{"formula": "Cd(0001)/CaCO3(10−14)", "xc": "ML-r2SCAN+rVV10 with HSE06 band edges", "electron Schottky barrier [eV]": 3.35}
{"formula": "Cu(001)/KMgF3(110)", "xc": "ML-r2SCAN+rVV10 with HSE06 band edges", "electron Schottky barrier [eV]": 3.31}
{"formula": "Re(0001) on SrF2(111) (fluorite structure)", "xc": "ML-r2SCAN+rVV10 with HSE06 band edges", "electron Schottky barrier [eV]": 3.38}
{"formula": "Ba(110)/PbO(001)", "xc": "ML-r2SCAN+rVV10 with HSE06 band edges", "electron Schottky barrier [eV]": -0.05}
{"formula": "Ce(111)/SrO(001)", "xc": "ML-r2SCAN+rVV10 with HSE06 band edges", "electron Schottky barrier [eV]": 0.77}
{"formula": "Pt(001)/KCl(001)", "xc": "ML-r2SCAN+rVV10 with HSE06 band edges", "electron Schottky barrier [eV]": 3.32}
{"formula": "Pb(111)/Sr-terminated SrZrO3(101)", "xc": "ML-r2SCAN+rVV10 with HSE06 band edges", "electron Schottky barrier [eV]": 2.16}
{"formula": "Rh(001)/baddeleyite-type ZrO2(111)", "xc": "ML-r2SCAN+rVV10 with HSE06 band edges", "electron Schottky barrier [eV]": 1.86}